Estimates, from a fitted model

Columns: ML-estimated forbidden gap [eV]; ML-estimated electronic dielectric constant; ML-estimated thermal conductivity [W/(m K)]
RbSbTe₁.₂Se₀.₈: 0.8 8.9 0.52
Cs3AgAs2O7: 3.6 2.79 0.76
Pb(IO3)2: 3.8 4.41 1.06
Se0.9Pt0.1: 1.3 12.1 1.58
Li₂Tb₂SiSe₆: 2.4 6.2 0.97
GaAs0.16Sb0.84: 0.64 14.1 10.0
SiS5B2: 3.5 4.51 6.6
hexagonal CaPbSO (P6₃mc, No. 186): 2.5 5.7 1.86
Ba₂SmZrAlSe₇: 1.7 6.4 0.53
tetragonal Pb₀.₄Ca₀.₀₅₁Zn₀.₂₄₉Sr₀.₃MoO₄ (I4₁/a, No. 88): 3.3 4.43 1.60
tetragonal Zr₀.₇Ti₀.₃GeO₄ (I4₁/a, No. 88): 4.2 4.58 5.4
EuSi₂O₅: 3.4 2.73 3.31
Ba₃Y₂In₆O₁₅: 3.3 4.14 2.02
monoclinic PBi(SeO₄)₂ (P2₁/c, No. 14): 3.8 3.91 1.34
Ta₀.₀₄Nb₀.₉₆Se₂Cl₂: 1.3 6.2 1.75
FeAsClO₃: 2.6 3.27 2.63
CsTa₃ZnS₄O₁₉: 4.1 3.14 2.02
Ag₀.₆Na₀.₄BF₅: 2.5 2.13 1.73
Ba₃ZnAs₂O₉: 4.7 3.38 1.93
Sr3CuNb2O9: 2.5 4.72 2.21
Zn₀.₉₅₃₅Hg₀.₀₄₆₅Te: 2.0 7.4 4.62
Cr₂Te₄Zn: 0.61 10.6 2.21
CuIn0.4Al0.6S2: 2.4 5.8 2.43
orthorhombic Sb₂S₂.₈₅Se₀.₁₅ (Pnma, No. 62): 1.6 12.2 1.01
Gd₃ScS₆: 1.7 7.4 1.27
CsPbBr₁.₄₂Cl₁.₅₈: 2.6 3.92 0.361
K3NaSn3S8: 2.7 4.35 0.97
Na2Cd(SnSe3)2: 2.1 5.5 0.88
SrLi2Te2: 3.2 5.3 2.74
GaAg(PTe₃)₂: 0.9 12.4 1.01
BaCdSe₂: 2.3 6.1 0.95
Ta₂SnS₆: 1.0 12.4 2.28